# Neural-network predictions for materials that may not exist (not calculations)

Pb₂AgTaO₆ (Fm-3m) by ML-r²SCAN shifted to the HSE06 gap -> RI (long-wavelength limit) 2.71
Sr₂ScTaO₆ (P2₁/m) by ML-r²SCAN shifted to the HSE06 gap -> RI (long-wavelength limit) 2.01
Tb₂Si₂Se₇ (P-1) by ML-r²SCAN shifted to the HSE06 gap -> RI (long-wavelength limit) 2.57
K2CeI2H4 (C2/m) by ML-r²SCAN+rVV10 shifted to the HSE06 gap -> RI (long-wavelength limit) 1.93
SrSnRu₈O₁₈ (C2/c) by ML-r²SCAN shifted to the HSE06 gap -> RI (long-wavelength limit) 3.55
Na₂CeBiSe₄ (P2/m) by ML-r²SCAN+rVV10 shifted to the HSE06 gap -> RI (long-wavelength limit) 2.46
NaMnRhF₆ (P321) by ML-r²SCAN+U shifted to the HSE06 gap -> RI (long-wavelength limit) 1.61
TlCaSF (R3m) by ML-r²SCAN+rVV10 shifted to the HSE06 gap -> RI (long-wavelength limit) 2.28
Cs₂YNpSe₄ (P2/m) by ML-r²SCAN+rVV10 shifted to the HSE06 gap -> RI (long-wavelength limit) 2.33
La₂Sr₂O₅ (P-1) by ML-r²SCAN shifted to the HSE06 gap -> RI (long-wavelength limit) 1.89
As₄H₁₄C₁₆BrN₄Cl (Pca2₁) by ML-r²SCAN+rVV10 shifted to the HSE06 gap -> RI (long-wavelength limit) 1.95
K2CdBr2F2 (R-3) by ML-r²SCAN+rVV10 shifted to the HSE06 gap -> RI (long-wavelength limit) 1.67
NaGaOSe (Pmc2₁) by ML-r²SCAN shifted to the HSE06 gap -> RI (long-wavelength limit) 1.99
C₂H₁₄CuF₈As₂O₄V₂ (P-1) by ML-r²SCAN+U+rVV10 shifted to the HSE06 gap -> RI (long-wavelength limit) 1.62
BaGa₂Te₂Se₂ (C2) by ML-r²SCAN+rVV10 shifted to the HSE06 gap -> RI (long-wavelength limit) 2.56
W₂Si₃As₃SeS₃ (P-6) by ML-r²SCAN+rVV10 shifted to the HSE06 gap -> RI (long-wavelength limit) 3.09
ZnIn₂TeSe₃ (P1) by ML-r²SCAN+rVV10 shifted to the HSE06 gap -> RI (long-wavelength limit) 2.71
K₂NaI₃ (Immm) by ML-r²SCAN+rVV10 shifted to the HSE06 gap -> RI (long-wavelength limit) 1.75
CsRuF₅ (Imm2) by ML-r²SCAN shifted to the HSE06 gap -> RI (long-wavelength limit) 1.61
Cs3Rb12Fe3CoClO13 (Pbca) by ML-r²SCAN+U shifted to the HSE06 gap -> RI (long-wavelength limit) 1.75
Sc6TeO12 (R-3) by ML-r²SCAN shifted to the HSE06 gap -> RI (long-wavelength limit) 1.98
Na₅Mn₂S₄Br (I4mm) by ML-r²SCAN shifted to the HSE06 gap -> RI (long-wavelength limit) 1.95
BaLa₂TiN₄ (Cmcm) by ML-r²SCAN shifted to the HSE06 gap -> RI (long-wavelength limit) 2.60
LiCoW2O8 (Cmm2) by ML-r²SCAN+U shifted to the HSE06 gap -> RI (long-wavelength limit) 2.34